NaSbO3/LaScO3 on Sr0.5Pb0.5HfO3(001) was studied in an ML model of a dielectric-dependent hybrid with spin–orbit coupling (remark: this method failed a lab check), where its electron barrier from the first layer into the second equals 3.92 eV.